# Approximate values from a learned model for possibly hypothetical materials (not first-principles results)

Within ML-r2SCAN+U, RhScPb₂O₆ in I4/mmm is found to have a width of hyperbolic range of 0.001 eV.
Zn₆Au₅Ag in Cmmm was studied in ML-r2SCAN, where its width of hyperbolic range equals 0.000 eV.
AlRh₂Mg₃La₂ in P3̄m1 was studied in ML-r2SCAN, where its width of hyperbolic range equals 0.000 eV.
Fe₃₂In₄Ta₃Sb₉ in P3m1 was studied in ML-r2SCAN, where its width of hyperbolic range equals 0.000 eV.
Within ML-r2SCAN, Ti₁₆PAu₆N in Cm is found to have a width of hyperbolic range of 0.000 eV.
In₃Zn₂Ba₃ in Cmcm was studied in ML-r2SCAN, where its width of hyperbolic range equals 0.000 eV.
Zn₂Rh₄TiMg in P4/mmm was studied in ML-r2SCAN, where its width of hyperbolic range equals 0.000 eV.
Within ML-r2SCAN, Nb8Ni3Au in C222 is found to have a width of hyperbolic range of 0.000 eV.
Y3Ti3AlPC12 in Amm2 was studied in ML-r2SCAN, where its width of hyperbolic range equals 0.003 eV.
Within ML-r2SCAN, Nb₂MnO₃ in P4/mmm is found to have a width of hyperbolic range of 0.107 eV.
Within ML-r2SCAN, Ca3Mg2Ti2In6 in C2/m is found to have a width of hyperbolic range of 0.000 eV.
Within ML-r2SCAN, SmGa2 in P63/mmc is found to have a width of hyperbolic range of 0.000 eV.
Zr4N5 in I4/m was studied in ML-r2SCAN, where its width of hyperbolic range equals 0.001 eV.
La₈AsSe₃O₄ in R3̄m was studied in ML-r2SCAN+rVV10, where its width of hyperbolic range equals 0.000 eV.
WTa₄ in R3̄m was studied in ML-r2SCAN, where its width of hyperbolic range equals 0.000 eV.
ZnNi₃Ca₂Ge₄ in P4̄m2 was studied in ML-r2SCAN, where its width of hyperbolic range equals 0.000 eV.
Within ML-r2SCAN, La9Ti5Al9CuIr10 in P4/mmm is found to have a width of hyperbolic range of 0.000 eV.
Within ML-r2SCAN, Zn₂MgSc₃ in P4/mmm is found to have a width of hyperbolic range of 0.000 eV.
Within ML-r2SCAN, TiCuTm in P6₃mc is found to have a width of hyperbolic range of 0.000 eV.
Sn₈Cd₃Zn₈Ca₂P₁₂ in Cm was studied in ML-r2SCAN, where its width of hyperbolic range equals 0.092 eV.
Co₁₁TiY in Imm2 was studied in ML-r2SCAN, where its width of hyperbolic range equals 0.000 eV.
GaPt₆Y in P4/mmm was studied in ML-r2SCAN, where its width of hyperbolic range equals 0.000 eV.
Within ML-r2SCAN+rVV10, Sc₂K₂Sb₂Te in I4/mmm is found to have a width of hyperbolic range of 0.000 eV.
Within ML-r2SCAN, Ca5MgIn4 in P4/mmm is found to have a width of hyperbolic range of 0.000 eV.